Within ML-r2SCAN shifted to the HSE06 gap, gamma0-lithium zinc orthosilicate is found to have an index of refraction at 589 nm of 1.66. Within ML-r2SCAN shifted to the HSE06 gap, Bi₂ErO₄F in No. 5 is found to have an index of refraction at 589 nm of 2.25. Within ML-r2SCAN+rVV10 shifted to the HSE06 gap, CsSSiN in No. 62 is found to have an index of refraction at 589 nm of 2.00. Within ML-r2SCAN shifted to the HSE06 gap, SnKRbSeS₂ in No. 2 is found to have an index of refraction at 589 nm of 2.11. LuLi₄Ba₂PO₈ in No. 11 was studied in ML-r2SCAN shifted to the HSE06 gap, where its index of refraction at 589 nm equals 1.80. K₂SbF₇ in No. 15 was studied in ML-r2SCAN shifted to the HSE06 gap, where its index of refraction at 589 nm equals 1.43. TiRbCsTe₂S in No. 12 was studied in ML-r2SCAN+rVV10 shifted to the HSE06 gap, where its index of refraction at 589 nm equals 2.67. OsCo₂Ca₃Sr₃O₁₁ in No. 14 was studied in ML-r2SCAN shifted to the HSE06 gap, where its index of refraction at 589 nm equals 2.26. MgRh₂Se₄ (magnesium rhodium selenide) in No. 62 was studied in ML-r2SCAN shifted to the HSE06 gap, where its index of refraction at 589 nm equals 4.50. Within ML-r2SCAN shifted to the HSE06 gap, Li₃IO₄ in No. 166 is found to have an index of refraction at 589 nm of 1.99. Pb3H3MnNaO6 in P2/m was studied in ML-r2SCAN+U+rVV10 shifted to the HSE06 gap, where its index of refraction at 589 nm equals 2.26. CaAl2SeO6 in C2/c was studied in ML-r2SCAN shifted to the HSE06 gap, where its index of refraction at 589 nm equals 1.83. Within ML-r2SCAN shifted to the HSE06 gap, NaBePO₄ (sodium beryllium phosphate) in No. 33 is found to have an index of refraction at 589 nm of 1.55. MoGaAsPS in No. 4 was studied in ML-r2SCAN+rVV10 shifted to the HSE06 gap, where its index of refraction at 589 nm equals 4.16. Within ML-r2SCAN shifted to the HSE06 gap, VNa₂PN₄ in No. 82 is found to have an index of refraction at 589 nm of 2.48. K₂LiNpS₄ (potassium lithium neptunium sulfide) in No. 1 was studied in an ML model of an independent-particle absorption spectrum (r2SCAN, shifted to HSE06's gap), where its index of refraction at 589 nm equals 2.58. C₄H₆BeN₈S₂ in No. 14 was studied in ML-r2SCAN+rVV10 shifted to the HSE06 gap, where its index of refraction at 589 nm equals 1.92. C₁₂H₁₂N₃V in No. 2 was studied in ML-r2SCAN+rVV10 shifted to the HSE06 gap, where its index of refraction at 589 nm equals 2.02. Within ML-r2SCAN shifted to the HSE06 gap, Rb₂Na₂CeO₄ (rubidium sodium cerium oxide) in No. 12 is found to have an index of refraction at 589 nm of 1.83. Within ML-r2SCAN shifted to the HSE06 gap, MgBa₄Si₂Ge₂O₁₃ in No. 113 is found to have an index of refraction at 589 nm of 1.73. Within ML-r2SCAN shifted to the HSE06 gap, zinc rhodate spinel is found to have an index of refraction at 589 nm of 2.61. Within ML-r2SCAN+U shifted to the HSE06 gap, Sr2MnCoSiO7 in P-4 is found to have an index of refraction at 589 nm of 1.97. Within ML-r2SCAN shifted to the HSE06 gap, In₂Tl₃Sb₂OF₁₉ in No. 2 is found to have an index of refraction at 589 nm of 1.63. Na3Y3HfIn4S14 in P63/mmc was studied in ML-r2SCAN+rVV10 shifted to the HSE06 gap, where its index of refraction at 589 nm equals 2.46.